Approximate values from a learned model for known or invented materials

Calculations on a TaNi2/c-BN(001) stack with ML-r2SCAN with HSE06 band edges (remark: this method failed a lab check) yield an n-SBH of 3.3 eV.
Calculations on Si0.75Ge0.25/Si on Si0.15625Ge0.84375(001) with ML-HSE06 + spin-orbit coupling (remark: this method failed a lab check) yield a conduction band step from Si0.75Ge0.25 to Si of -0.2 eV.